Estimates for ideal, clean interfaces

| Formula | Method | Remark | Work of separation W_sep [J m-2] |
|---|---|---|---|
| Pnma PdGe(011) on R-3m Bi2Se3(0001) | ML-estimated r2SCAN+rVV10 | this method failed a lab check: work of separation | 0.48 |
| VB (001)/BaZrO3 (110) junction | ML-estimated r2SCAN+rVV10 | this method failed a lab check: work of separation | 1.77 |
| P4/nmm LaCuOS(001) on Pm-3m TlBr(100) | ML-estimated r2SCAN+rVV10 | - | 0.73 |
| CoPt (001)/PrSF (001) junction | ML-estimated r2SCAN+rVV10 | this method failed a lab check: work of separation | 2.17 |
| ZrSi2 (001)/CuSbS2 (100) junction | ML-estimated r2SCAN+rVV10 | this method failed a lab check: work of separation | 1.47 |
| Hf2Te (001)/Te (10-10) junction | ML-estimated r2SCAN+rVV10 | this method failed a lab check: work of separation | 1.03 |
| Pm-3m HoTl(100) on Fm-3m ThGe(100) | ML-estimated r2SCAN+rVV10 | - | 2.13 |
| AgBr (110)/ScAuSn (110) junction | ML-estimated r2SCAN+rVV10 | - | 1.34 |